Task: estimate the ML-r2SCAN result for Ba<sub>2</sub>F<sub>2</sub>S<sub>3</sub>Zr (Pnma).
Answer: electron density-of-states effective mass 2.55 m_0

Q: What does ML-r2SCAN+rVV10 give for AsCs<sub>2</sub>H<sub>6</sub>Na (Fm-3m)?
A: The electron density-of-states effective mass is 1.21 m_0.

Task: estimate the ML-r2SCAN result for BaMn(SeO4)2 (R3).
Answer: electron density-of-states effective mass 0.45 m_0

Task: estimate the ML-r2SCAN+rVV10 result for K2Ga2SnSe6 (R3).
Answer: electron density-of-states effective mass 0.66 m_0